Q: What does ML-r2SCAN+U and HSE06 give for BeFeO(PO<sub>4</sub>) in #9?
A: The highest longitudinal piezoelectric constant e is 1.01 C/m².

Task: estimate the ML-r²SCAN result for SrZn<sub>2</sub>MoN<sub>4</sub> (strontium zinc molybdenum nitride) in #31.
Answer: highest longitudinal piezoelectric constant e 0.56 C/m²

Task: estimate the ML-r²SCAN result for Li<sub>3</sub>MoO<sub>3</sub>F<sub>3</sub> in #146.
Answer: highest longitudinal piezoelectric constant e 0.87 C/m²

Q: What does ML-r²SCAN give for ZnGa<sub>2</sub>GeAs<sub>4</sub> in #121?
A: The highest longitudinal piezoelectric constant e is 0.20 C/m².

Q: What does ML-r2SCAN+U and PBEsol+U give for Co<sub>3</sub>MnSe<sub>4</sub> (cobalt manganese selenide) in #215?
A: The highest longitudinal piezoelectric constant e is 0.25 C/m².

Q: What does ML-r²SCAN give for SrHg<sub>3</sub>Si<sub>4</sub>O<sub>12</sub> in #5?
A: The highest longitudinal piezoelectric constant e is 0.33 C/m².

Task: estimate the ML-r2SCAN+rVV10 and HSE06 result for MnGaAlS4 in Pmc21.
Answer: highest longitudinal piezoelectric constant e 0.19 C/m²

Q: What does ML-r²SCAN give for Mg<sub>9</sub>Be<sub>7</sub>Mo<sub>3</sub>C<sub>2</sub>N<sub>14</sub> in #1?
A: The highest longitudinal piezoelectric constant e is 0.94 C/m².

Task: estimate the ML-r²SCAN result for Nb<sub>2</sub>Ir<sub>2</sub>GaSb (niobium iridium gallium antimonide) in #122.
Answer: highest longitudinal piezoelectric constant e 0.62 C/m²

Task: estimate the ML-r²SCAN result for Cd2ZnTe3 in Imm2.
Answer: highest longitudinal piezoelectric constant e 0.06 C/m²

Task: estimate the ML-r²SCAN result for PtHfO<sub>4</sub> (platinum hafnium oxide) in #109.
Answer: highest longitudinal piezoelectric constant e 0.22 C/m²

Q: What does ML-r2SCAN+U and HSE06 give for Al<sub>4</sub>GaFeP<sub>6</sub>O<sub>24</sub> in #173?
A: The highest longitudinal piezoelectric constant e is 0.13 C/m².

Task: estimate the ML-r2SCAN+rVV10 and r2SCAN result for SrMg<sub>2</sub>Al<sub>2</sub>BiP in #43.
Answer: highest longitudinal piezoelectric constant e 0.28 C/m²

Task: estimate the ML-r²SCAN result for ScAuPb in F-43m.
Answer: highest longitudinal piezoelectric constant e 0.20 C/m²

Task: estimate the ML-r²SCAN result for CaBe<sub>2</sub>WN<sub>4</sub> (calcium beryllium tungsten nitride) in #31.
Answer: highest longitudinal piezoelectric constant e 0.83 C/m²

Q: What does ML-r2SCAN+U and HSE06 give for Pd<sub>2</sub>PO<sub>4</sub> in #43?
A: The highest longitudinal piezoelectric constant e is 0.52 C/m².

Q: What does ML-r²SCAN give for tristrontium silicate in #160?
A: The highest longitudinal piezoelectric constant e is 0.74 C/m².

Task: estimate the ML-r2SCAN+rVV10 and r2SCAN result for Ba<sub>2</sub>OSe in #46.
Answer: highest longitudinal piezoelectric constant e 0.71 C/m²

Q: What does ML-r²SCAN give for NaBa3Sr6Gd3PtTe12 in P1?
A: The highest longitudinal piezoelectric constant e is 0.21 C/m².

Q: What does ML-r²SCAN give for ZnInAlSe<sub>2</sub>S<sub>2</sub> in #5?
A: The highest longitudinal piezoelectric constant e is 0.26 C/m².

Task: estimate the ML-r²SCAN result for Sr3In6Ga5As3Se15 in Pmm2.
Answer: highest longitudinal piezoelectric constant e 0.25 C/m²

Task: estimate the ML-r²SCAN result for Cs<sub>2</sub>BiSb (cesium bismuth antimonide) in #19.
Answer: highest longitudinal piezoelectric constant e 0.06 C/m²

Q: What does ML-r²SCAN give for RhGa<sub>2</sub>N<sub>3</sub> (rhodium gallium nitride) in #36?
A: The highest longitudinal piezoelectric constant e is 0.80 C/m².

Task: estimate the ML-r2SCAN+U and HSE06 result for CuCoP<sub>2</sub>O<sub>7</sub> in #1.
Answer: highest longitudinal piezoelectric constant e 1.14 C/m²

Q: What does ML-r2SCAN+U and HSE06 give for BaNi(CO3)F2 in P63?
A: The highest longitudinal piezoelectric constant e is 0.20 C/m².

Q: What does ML-r²SCAN give for Ta2RuPtSn2 in I-42d?
A: The highest longitudinal piezoelectric constant e is 0.99 C/m².

Task: estimate the ML-r²SCAN result for Y<sub>9</sub>Mn<sub>2</sub>CdGaS<sub>19</sub> in #173.
Answer: highest longitudinal piezoelectric constant e 0.89 C/m²

Q: What does ML-r2SCAN and HSE06 give for Mg<sub>2</sub>Bi<sub>2</sub>O<sub>5</sub> (magnesium bismuth oxide) in #33?
A: The highest longitudinal piezoelectric constant e is 1.34 C/m².

Q: What does ML-r2SCAN+rVV10 and r2SCAN give for ordered Mg<sub>0.8</sub>Zn<sub>0.2</sub>S in #119?
A: The highest longitudinal piezoelectric constant e is 0.33 C/m².

Q: What does ML-r2SCAN+rVV10 and r2SCAN give for PoTe<sub>2</sub>Se<sub>2</sub>S in #5?
A: The highest longitudinal piezoelectric constant e is 1.69 C/m².

Task: estimate the ML-r²SCAN result for SnTiO<sub>4</sub> (tin titanium oxide) in #109.
Answer: highest longitudinal piezoelectric constant e 0.66 C/m²